ML-r²SCAN+rVV10 gives Li3Te4 (C2/m) a mean sound speed of 1.75 km/s.